Machine-learning estimates, not calculations

B4 OZn, Ga_Zn-Zr_Zn associate; surrogate HSE06; binding energy (positive if they attract) (Fermi level at the valence band's top): -0.87 eV
zincblende GaSb (space group F4̄3m), nickel diffusing interstitially, q = +1; estimated r²SCAN; migration barrier: 0.25 eV
Cu₂O (space group Pn3̄m), Sc_Cu-Zr_Cu associate; ML-predicted HSE06 (remark: shallow levels aren't counted); transition level below conduction band (+2/+1): 1.1 eV
monoclinic HfO2 (space group P21/c), In on Hf's site next to interstitial O; ML-estimated HSE06; binding energy (positive if they attract) (In_Hf(-1) + O_i(-2) → In_Hf–O_i(-3)): -0.25 eV
A-type La₂O₃, C_O-Kᵢ associate; ML-HSE06 (remark: shallow levels aren't counted); transition level above valence band (+1/0): 3 eV
tetragonal O₃SrTi (space group I4/mcm), rhenium diffusing interstitially, q = +2; ML-predicted r²SCAN; migration barrier: 2.01 eV
diamond cubic Si (space group Fd-3m), H on Si's site next to interstitial Si; surrogate HSE06; binding energy (positive if they attract) (between neutral defects): 3.97 eV
β-Ga₂O₃ (space group C2/m), B_Ga-Gaᵢ associate; estimated HSE06 (remark: shallow levels aren't counted); transition level above valence band (+3/+1): 3.38 eV
beta-N₄Si₃ (space group P6₃/m), In_Si-Oᵢ associate; ML-predicted HSE06; binding energy (positive if they attract) (between neutral defects): 0.71 eV
anatase TiO2 (space group I41/amd), K on Ti's site next to interstitial Na; ML-predicted HSE06; binding energy (positive if they attract) (K_Ti(+1) + Na_i(+1) → K_Ti–Na_i(+2)): 0.13 eV
alpha-quartz O₂Si, F_O-P_O associate; surrogate HSE06 (remark: shallow levels aren't counted); transition level above valence band (+3/+2): 0.12 eV
zincblende GaP, In_Ga-Liᵢ associate; ML-HSE06; binding energy (positive if they attract) (between neutral defects): 0.06 eV
CaF₂ (space group Fm3̄m), B_Ca-In_Ca associate; ML-HSE06; binding energy (positive if they attract) (B_Ca(+2) + In_Ca(+1) → B_Ca–In_Ca(+3)): -0.31 eV
α-quartz GeO₂ (space group P3₁21), silver diffusing interstitially, q = +2; surrogate r²SCAN; migration barrier: 0.23 eV
rutile O₂Sn (space group P4₂/mnm), platinum diffusing interstitially, q = +1; surrogate HSE06; migration barrier: 0.63 eV
alpha-Al₂O₃ (space group R3̄c), Be_Al-Mg_Al associate; estimated HSE06 (remark: shallow levels aren't counted); transition level above valence band (+1/0): 0.69 eV